Na2TcPb (R3m, no. 160)
functional: ML-DFT (r2SCAN)
ε′(633 nm): 3.9

Mg2Rh5AuB2 (P4/mbm, no. 127)
functional: ML-DFT (r2SCAN)
lowest Drude plasma frequency: 2.68 eV

CaAgScS3 (P21/m, no. 11)
functional: ML-DFT (r2SCAN)
Debye temp. (from avg. phonon frequency): 353 K

ScGaSiTe5 (C2/m, no. 12)
functional: ML-r²SCAN+SOC
E_g (r2SCAN+SOC): 0.46 eV

Cu3VSe4 (P-43m), Cl on Se's site, in the growth that favours it most
functional: ML-r²SCAN with HSE06 band edges
remark: further charges may be stable
formation energy E_f of the defect with charge 0 for a Fermi level at the top of the valence band: 1.07 eV

RbAuVSe2S (C2/m, no. 12)
functional: ML-r²SCAN+rVV10 shifted to the HSE06 gap
index of refraction at 589 nm: 3.01

NaLi6VO6 (R-3m, no. 166)
functional: ML-r²SCAN+SOC
CB spin splitting: 0.0 meV

Pnma LaInO3(110) on P63/mmc Ti3Al(10-10)
functional: ML-r²SCAN+rVV10
minimum distance across the interface d_min: 1.92 Å

OsO2/InAs(001) stack
functional: ML-r²SCAN with HSE06 band edges
remark: this method failed a lab check
p-type Schottky barrier height: 0.50 eV

Bi2Cu(TeO3)4 (P21/c, no. 14)
functional: ML-DFT (r2SCAN)
splitting between the top valence band and the next same-spin band: 0.004 eV

C14H28CoN2O16As4 (P-1, no. 2)
functional: ML-r²SCAN+rVV10 shifted to the HSE06 gap
birefringence at 589 nm: 0.133

Pb4OF6 (Pmc21, no. 26)
functional: ML-r²SCAN+U shifted to the HSE06 gap
Abbe number V_d: 28.1

SrMg2Te9As7P (I4mm, no. 107)
functional: ML-DFT (r2SCAN)
C11: 67 GPa

Ta4CN (C2/m)
functional: ML-DFT (r2SCAN)
P-wave velocity V_P: 5.50 km s⁻¹

Cu14SiPd7W2 (Amm2, no. 38)
functional: ML-DFT (r2SCAN)
interband imaginary permittivity ε″ at 5 eV: 6.54

TbRhBi5 (P4/mmm)
functional: ML-DFT (r2SCAN)
C12: 54 GPa

CaPd2Pt4Au2 (Im-3m, no. 229)
functional: ML-DFT (r2SCAN)
localized surface plasmon resonance quality factor −ε_1/ε_2 at 633 nm: 0.49

C5H16Cl2O9P2Mg (P-1, no. 2)
functional: ML-r²SCAN+rVV10
C33: 30 GPa

Sm3Cr2BiO12 (I41/amd, no. 141)
functional: ML-DFT (r2SCAN)
remark: 4f moments left out
spontaneous magnetization: 0.002 T

Ga6Sb2P (P-62m, no. 189)
functional: ML-DFT (r2SCAN)
σ_abs/V for a small spherical nanoparticle in water at λ = 400–700 nm: 7.09 μm²/μm³

MgMoO4 (C2/m)
functional: ML-r²SCAN+U
splitting between the top valence band and the next same-spin band: 0.006 eV

KSrAsS4 (R3m, no. 160)
functional: ML-r²SCAN+rVV10
Debye temp. (from avg. phonon frequency): 356 K

non-crystalline Ga–Hf–O (37.6 at.% Ga, 2 at.% Hf and 60.4 at.% O)
functional: ML-r²SCAN with HSE06's shift
remark: a learned potential made the glass; this method failed a lab check
index of refraction at 633 nm: 1.900

TlBrF2 (R-3m, no. 166)
functional: ML-DFT (r2SCAN)
r2SCAN band gap without spin-orbit coupling: 1.42 eV